Estimated by a model fitted to DFT

According to surrogate r2SCAN+rVV10, LiGaO2(010) (β-NaFeO2 structure) with an Au(001) overlayer (remark: this method failed a lab check: a work of adhesion's change between two substrates) has a work of interfacial separation per unit area of 0.96 J m-2.
At the surrogate r2SCAN+rVV10 level, Fd-3m Bi2Ru2O7(110) on Pm-3n Nb3Pt(110) shows an interface separation energy of 4.76 J m-2.